None of the values below was calculated or measured; each is a machine-learned estimate of what the named method would yield. Some random noise has been added.

Our estimated r2SCAN estimate of the interface segregation energy for one Be atom in place of a host Si atom at the boundary between Si(110) and a film of NiGe (MnP type) (remark: an idealized interface) is -1.7 eV.
With estimated HSE06, the pair binding strength (energy by which the neutral pair lies below its separate neutral constituents) for one Cd atom in place of a host Si atom paired with Au at a site normally held by Ge at nearest-neighbour distance in SiGe is about 0.82 eV.
With estimated r2SCAN, the interface segregation energy (lowest-energy interface site minus semiconductor bulk site) for one Zn atom in an interstitial position placed at the Zr3Au-on-Si(110) interface (remark: an idealized interface) is about -1.7 eV.
The entry for the Mo interstitial at the plane of contact between ZrCu5 (relaxed from COD 1524372) and Si(111) (remark: an idealized interface) records the estimated r2SCAN interfacial segregation energy (energy at the preferred interface site, taking the semiconductor interior as zero) as -2.2 eV.
Estimated interfacial segregation energy (energy at the preferred interface site, taking the semiconductor interior as zero) for a substitutional Se atom at the junction of Lu5Si3 and Si(001) (remark: an idealized interface) (estimated r2SCAN): -3.7 eV.
We consider Sb on a host lattice site at the interface of Au2Ga on Si(110) (remark: an idealized interface), for which the estimated r2SCAN segregation energy per atom (most stable interface position minus a position inside the semiconductor) is -0.6 eV.
The estimated HSE06 number for the binding energy (neutral pair relative to its separate neutral parts, positive if bound) of Si at a site normally held by Al and an extra Ta atom between lattice sites on neighbouring sites in LaAlO3 (R-3c) is about 0.12 eV.
Applied to one Pt atom in an interstitial position at the interface between YZn and SiGe(001) (remark: an idealized interface), estimated r2SCAN gives the segregation energy per atom (most stable interface position minus a position inside the semiconductor) as -2.6 eV.
Estimated HSE06 puts the pair dissociation energy (energy needed to split the neutral pair into isolated neutral defects) for a pair of adjacent defects in BAs (F-43m) comprising Na substituting for B and Cl occupying one As site at 4.05 eV.
Note that the estimated HSE06 incremental binding energy (separate cluster and interstitial minus the combined complex, all neutral) for the Ta interstitial attached to a monovacancy with three Mg substituted in its first shell in Ge (Fd-3m) is about 2.77 eV.
The short answer is that the estimated r2SCAN+rVV10 relaxed adhesion energy (work per area to split the interface, minimized over which surface keeps the impurity) for Sb(0001) deposited over 7.3 atoms of O per square nanometre on rutile-type TiO2(110) (remark: this method failed a lab check: a work of adhesion's change between two substrates) is about 1.3 J/m².
The estimated r2SCAN number for the relaxed work of separation (impurity left on the energetically preferred surface) of an overlayer of Zn(0001) on B-ended CuAl2-type W2B(001) with 0.60 ML of C at the buried interface (remark: not checked against measurements) is 1.01 J/m2.
For the relaxed separation work (lower of the values for leaving the impurity on the film or on the substrate) of the Pt(111)/rutile-type IrO2(110) boundary decorated with O at 8.8 atoms per nm² (remark: this method has passed no lab check, and failed one on pairs that react), estimated r2SCAN+rVV10 yields about 1.88 J/m2.
Using estimated HSE06, we find that the pairing energy (isolated neutral defects minus neutral pair, positive if bound) for the N_O substitutional defect immediately neighbouring interstitial Zr in hexagonal La2O3 is 4.21 eV.
The predicted pair stabilization energy (energy saved by combining two neutral defects into a neutral complex) for an empty O lattice site as a nearest neighbour of Ag substituting for Ce in CeO2, using estimated HSE06, is 3.5 eV.
Estimated interfacial segregation energy for interstitial Mn at the interface between HfGe (FeB type) and Si(001) (remark: an idealized interface) (estimated r2SCAN): about -3.2 eV.
Within the estimated HSE06 approximation, the binding energy (neutral pair relative to its separate neutral parts, positive if bound) for the S_N substitutional defect adjacent to an extra S atom between lattice sites in bulk hexagonal BN takes the value about 5.25 eV.
